{"formula": "monoclinic Ni(NH₃)₂C₂O₄", "sg": "C2/m", "xc": "ML-r2SCAN+rVV10", "m_e* [m0]": 5.0}
{"formula": "Rb4ThO4", "sg": "C2/m", "xc": "ML-r2SCAN", "m_e* [m0]": 0.56}
{"formula": "CaZn3Ir4N8O32", "sg": "Amm2", "xc": "ML-r2SCAN", "m_e* [m0]": 9.2}
{"formula": "triclinic Ba₂As₁₀O₁₇", "sg": "P1", "xc": "ML-r2SCAN+rVV10", "m_e* [m0]": 3.2}
{"formula": "tetragonal Np₄La₃BO₁₆", "sg": "P4/mmm", "xc": "ML-r2SCAN", "m_e* [m0]": 5.6}
{"formula": "monoclinic Gd₂CaSr₄Br₂O₇", "sg": "C2/m", "xc": "ML-r2SCAN", "m_e* [m0]": 0.74}
{"formula": "Cu2WSe5", "sg": "C2/m", "xc": "ML-r2SCAN", "m_e* [m0]": 1.37}
{"formula": "monoclinic ErBaBSe₄", "sg": "P2₁/m", "xc": "ML-r2SCAN", "m_e* [m0]": 0.75}